| Compound | Space group | System | Theory | Remark | Result |
|---|---|---|---|---|---|
| (HfO2)0.655(Ta2O5)0.19(GeO2)0.155 glass | - | - | ML-r2SCAN+rVV10 | a learned potential made the glass | density 8.17 g/cm³ |
| Cu3Au (111)–MgO (110) interface | - | - | ML-r2SCAN+rVV10 | this method failed a lab check | work of separation 1.67 J/m² |
| CuPuF6 (0 1 0) surface | P-1 | - | ML-r2SCAN | - | ionization potential 7.92 eV |
| ordered Sc0.125Al0.875N | Cm | substitutional C impurity at the N site | ML-HSE06 | further charges may be stable | transition level above valence band (+1/0) 0.89 eV |
| WRh2Ga (1 0 0) surface | P4/mmm | - | an ML model of the study of adsorption in HSE06 (starting from r2SCAN's structures) | - | adsorption energy of Cl by HSE06 -1.95 eV |
| Fe5Mg8 | I4/m | - | ML-r2SCAN | - | estimated band gap 0.00 eV |
| TlYSiS4 | P21/m | - | ML-r2SCAN+rVV10 | - | hole mass 1.06 m_e |
| Mn2Pd5Au5 | C2/m | neutral Pd vacancy defect, Pd-rich | ML-r2SCAN | - | defect formation energy 1.10 eV |